- ML SnO/Au (100) interface: ML-r²SCAN+rVV10 with HSE06 band edges (remark: this method failed a lab check) n-type Schottky barrier height 1.57 eV
- ML SnO/TaN (100) interface: ML-r²SCAN+rVV10 with HSE06 band edges (remark: this method failed a lab check) n-type Schottky barrier height 1.52 eV
- monolayer arsenene on Ag(111): ML-r²SCAN+rVV10 with HSE06 band edges (remark: this method failed a lab check) n-type Schottky barrier height 0.52 eV
- ML ZrSe2/Tl (0001) interface: ML-r²SCAN+rVV10 with HSE06 band edges (remark: this method failed a lab check) n-type Schottky barrier height 0.21 eV
- ML GaTe/PdBi2 interface: ML-r²SCAN+rVV10 with HSE06 band edges (remark: this method failed a lab check) n-type Schottky barrier height 0.38 eV
- monolayer SnS2 on TaN(100): ML-r²SCAN+rVV10 with HSE06 band edges (remark: this method failed a lab check) n-type Schottky barrier height 0.34 eV
- monolayer PdSe2 on Au(111): ML-r²SCAN+rVV10 with HSE06 band edges (remark: this method failed a lab check) n-type Schottky barrier height 0.87 eV
- ML MoTe2/ZrTe2 interface: ML-r²SCAN+rVV10 with HSE06 band edges (remark: this method failed a lab check) n-type Schottky barrier height 1.17 eV
- monolayer SnS2 on Pt(100): ML-r²SCAN+rVV10 with HSE06 band edges (remark: this method failed a lab check) n-type Schottky barrier height 0.40 eV
- monolayer TiS3 on Ca2N: ML-r²SCAN+rVV10 with HSE06 band edges (remark: this method failed a lab check) n-type Schottky barrier height 0.13 eV
- ML BiOBr/Al (110) interface: ML-r²SCAN+rVV10 with HSE06 band edges (remark: this method failed a lab check) n-type Schottky barrier height -0.51 eV
- monolayer ZrSe3 on Cu3Au(111): ML-r²SCAN+rVV10 with HSE06 band edges (remark: this method failed a lab check) n-type Schottky barrier height 0.27 eV
- ML SnS/VSe2 interface: ML-r²SCAN+rVV10 with HSE06 band edges (remark: this method failed a lab check) n-type Schottky barrier height 1.78 eV
- monolayer WSi2N4 on Re(0001): ML-r²SCAN+rVV10 with HSE06 band edges (remark: this method failed a lab check) n-type Schottky barrier height 0.88 eV
- ML PbI2/Cu3Au (111) interface: ML-r²SCAN+rVV10 with HSE06 band edges (remark: this method failed a lab check) n-type Schottky barrier height 0.00 eV
- monolayer PbI2 on Ag(100): ML-r²SCAN+rVV10 with HSE06 band edges (remark: this method failed a lab check) n-type Schottky barrier height -0.25 eV
- monolayer SnO on Al(110): ML-r²SCAN+rVV10 with HSE06 band edges (remark: this method failed a lab check) n-type Schottky barrier height 1.63 eV
- monolayer WSSe (S side down) on VTe2: ML-r²SCAN+rVV10 with HSE06 band edges (remark: this method failed a lab check) n-type Schottky barrier height 0.84 eV
- ML antimonene/Pb (110) interface: ML-r²SCAN+rVV10 with HSE06 band edges (remark: this method failed a lab check) n-type Schottky barrier height 0.64 eV
- ML Sb2Te3/TaN (110) interface: ML-r²SCAN+rVV10 with HSE06 band edges (remark: this method failed a lab check) n-type Schottky barrier height -0.16 eV
- ML MoS2/TaN (100) interface: ML-r²SCAN+rVV10 with HSE06 band edges (remark: this method failed a lab check) n-type Schottky barrier height 0.38 eV
- ML MoSSe (S side down)/Sb (0001) interface: ML-r²SCAN+rVV10 with HSE06 band edges (remark: this method failed a lab check) n-type Schottky barrier height 0.13 eV
- monolayer Bi2Se3 on Ta(111): ML-r²SCAN+rVV10 with HSE06 band edges (remark: this method failed a lab check) n-type Schottky barrier height -0.42 eV
- monolayer ZrS3 on Td-MoTe2: ML-r²SCAN+rVV10 with HSE06 band edges (remark: this method failed a lab check) n-type Schottky barrier height 0.25 eV
- ML α-In2Se3 (octahedral In down)/Ru (11-20) interface: ML-r²SCAN+rVV10 with HSE06 band edges (remark: this method failed a lab check) n-type Schottky barrier height -0.05 eV
- ML BiOBr/Ta2Se interface: ML-r²SCAN+rVV10 with HSE06 band edges (remark: this method failed a lab check) n-type Schottky barrier height -0.41 eV
- ML SnSe/Pb (100) interface: ML-r²SCAN+rVV10 with HSE06 band edges (remark: this method failed a lab check) n-type Schottky barrier height 0.65 eV
- ML GaTe/1T-TaSe2 interface: ML-r²SCAN+rVV10 with HSE06 band edges (remark: this method failed a lab check) n-type Schottky barrier height 1.27 eV
- ML PtS2/RhTe2 interface: ML-r²SCAN+rVV10 with HSE06 band edges (remark: this method failed a lab check) n-type Schottky barrier height 0.88 eV
- ML α-In2Se3 (tetrahedral In down)/HfN (100) interface: ML-r²SCAN+rVV10 with HSE06 band edges (remark: this method failed a lab check) n-type Schottky barrier height 0.02 eV
- ML PbI2/Ta2Se interface: ML-r²SCAN+rVV10 with HSE06 band edges (remark: this method failed a lab check) n-type Schottky barrier height -0.31 eV
- ML arsenene/MoSi2 (110) interface: ML-r²SCAN+rVV10 with HSE06 band edges (remark: this method failed a lab check) n-type Schottky barrier height 0.70 eV